ML-DFT-r2SCAN predicts that the (107) surface of Pr2O2Se (I4/mmm, no. 139) has a tensile surface stress averaged over directions of 1.39 N/m.